Estimates for ideal, clean interfaces

I4/mmm Pa(110) on Fd-3m ZrMo2(110) / ML-predicted r2SCAN+rVV10 / ideal work of separation (W_sep) 4.21 J m⁻²
tetragonal AgAlSe2 (101) on top of orthorhombic Ba2ZnBi2 (110) / ML-predicted r2SCAN+rVV10 / ideal work of separation (W_sep) 0.72 J m⁻²
tetragonal Nb3B2 (110) on top of cubic SrHg (110) / ML-predicted r2SCAN+rVV10 / ideal work of separation (W_sep) 2.25 J m⁻²
cubic ZrRu (110) on top of cubic Au (110) / ML-predicted r2SCAN+rVV10 / ideal work of separation (W_sep) 3.37 J m⁻²
cubic LaRu2 (110) on top of cubic ZrRu (110) / ML-predicted r2SCAN+rVV10 / ideal work of separation (W_sep) 3.66 J m⁻²
P6/mmm HfB2(0001) on Fm-3m RbF(100) / ML-predicted r2SCAN+rVV10 (remark: this method failed a lab check: work of separation) / ideal work of separation (W_sep) 0.7 J m⁻²
Sc (0001)–LiGaO2 (100) interface / ML-predicted r2SCAN+rVV10 (remark: this method failed a lab check: a work of adhesion's change between two substrates) / separation work 2.96 J m⁻²
orthorhombic CoGe2 (201) on top of trigonal Ta2C (0001) / ML-predicted r2SCAN+rVV10 / ideal work of separation (W_sep) 4.52 J m⁻²